ML-r²SCAN gives Hf2Zn2InSbO10 in C2 a K_0 of 161 GPa. ML-r²SCAN gives cubic Ir4MnY in F-43m a K_0 of 224 GPa. ML-r2SCAN+rVV10 predicts that K2Au3Se in Pmn21 has a K_0 of 39.8 GPa. ML-r²SCAN gives tetragonal Ni9TaY2 in P4/mmm a K_0 of 162 GPa. ML-GGA-PBEsol gives monoclinic Au5Co2TlBe4K3 in P2_1/m a K_0 of 42.8 GPa. ML-r2SCAN+rVV10 gives cubic Sr6Ge2PN in Fm-3m a K_0 of 43.7 GPa. ML-r2SCAN+rVV10 gives Cs6Nb9Al6Cu2Se20 in Amm2 a K_0 of 42.4 GPa. ML-r2SCAN+rVV10 predicts that CaPTe3 in P21/c has a K_0 of 27.3 GPa. ML-r2SCAN+rVV10 predicts that trigonal Pb2Sb4SiI8 in P3m1 has a K_0 of 17.0 GPa. ML-r2SCAN+rVV10 predicts that rhombohedral WNbAgO6 in R3 has a K_0 of 110 GPa. ML-r2SCAN+rVV10 predicts that Mg5NiTe4 in P4/nmm has a K_0 of 43.6 GPa. ML-r2SCAN+rVV10 gives monoclinic Sn10Ra2Ba3O25 in C2 a K_0 of 110 GPa.